{"formula": "rhombohedral MoSi₂CN₃", "sg": "R3m, No. 160", "xc": "ML-r²SCAN", "predicted band gap [eV]": 0.06}